Surrogate-model predictions

crystal  symmetry  system  functional  result
4H-SiC  P63mc  first-neighbour pair formed by a single Pd atom replacing Si and Cr at an interstitial site  ML-HSE06  complex binding energy for total charge +2 0.98 eV
alpha-Al2O3  R-3c  beryllium on the aluminum site paired with a zinc atom occupying an aluminum site  ML-HSE06  complex binding energy, Be_Al(0) + Zn_Al(-1) → Be_Al–Zn_Al(-1) 0.27 eV
germanium  -  single Al atom replacing Ge with Cl at an interstitial site as its nearest neighbour  ML-HSE06  binding energy for all-neutral constituents 1.53 eV
ZnTe  F-43m  O at a site normally held by Te and Sn at a site normally held by Zn on neighbouring sites  surrogate HSE06  binding energy (positive if they attract) (between neutral defects) 0.57 eV
diamond (C)  -  Si_C-Na_i pair  ML-estimated HSE06  pair binding energy for a Fermi level at the conduction band's bottom -0.18 eV
monoclinic HfO2  -  complex of Mo replacing a Hf atom and Y replacing a Hf atom  ML-HSE06  binding energy (positive if they attract) (Fermi level at the host's own trapped hole's level) 0.06 eV
cubic GaP  -  complex of beryllium on the gallium site and chlorine in place of one phosphorus atom  ML-estimated HSE06  binding energy (positive if they attract) (Be_Ga(-1) + Cl_P(+1) → Be_Ga–Cl_P(0)) 0.84 eV
baddeleyite (ZrO2)  -  Li on the Zr site paired with Sr substituting for Zr  ML-predicted HSE06  complex binding energy for total charge -3 0.92 eV